Machine-learning estimates for possibly hypothetical materials (not calculations)

ML-r2SCAN+rVV10 gives Ba2Sr2Ca3Zr3P8 [Cm] a ΔE_f of -1.31 eV per atom.